Within ML-r2SCAN+SOC, Sc4TiO4S4 (space group C2/m, No. 12) is found to have a spin-splitting energy ΔE (VB) of 0.00 meV.
Within ML-r2SCAN meta-GGA, intermetallic ThHf13 (space group Fm-3c, No. 226) is found to have an imaginary part of the dielectric constant due to interband transitions at 5 eV of 7.54.
potassium zinc oxide (K2Zn3O4) (space group P-4, No. 81) was studied in ML-r2SCAN+SOC, where its r2SCAN gap with SOC equals 1.90 eV.
Within ML-r2SCAN shifted to the HSE06 gap, magnesium gallium aluminum oxide (MgGaAlO4) (space group C2, No. 5) is found to have a refractive index n (λ → ∞) of 1.73.